Ta2Se/1L MoSSe (S side down) junction by ML-r2SCAN+rVV10 with HSE06 band edges (remark: this method failed a lab check) -> Schottky barrier to the conduction band 0.1 eV
Tl (0001)/1L WSSe (S side down) junction by ML-r2SCAN+rVV10 with HSE06 band edges (remark: this method failed a lab check) -> Schottky barrier to the conduction band 0.2 eV
Au (110)/1L BiOBr junction by ML-r2SCAN+rVV10 with HSE06 band edges (remark: this method failed a lab check) -> Schottky barrier to the conduction band -0.3 eV
Cd (0001)/1L MoSe2 junction by ML-r2SCAN+rVV10 with HSE06 band edges (remark: this method failed a lab check) -> Schottky barrier to the conduction band 0.4 eV
Cu (100)/1L SnO junction by ML-r2SCAN+rVV10 with HSE06 band edges (remark: this method failed a lab check) -> Schottky barrier to the conduction band 1.6 eV
Al (111)/1L BiOCl junction by ML-r2SCAN+rVV10 with HSE06 band edges (remark: this method failed a lab check) -> Schottky barrier to the conduction band -0.3 eV
Rh (111)/1L ZrSe2 junction by ML-r2SCAN+rVV10 with HSE06 band edges (remark: this method failed a lab check) -> Schottky barrier to the conduction band 0.4 eV
PdBi2/1L MoSi2N4 junction by ML-r2SCAN+rVV10 with HSE06 band edges (remark: this method failed a lab check) -> Schottky barrier to the conduction band 0.2 eV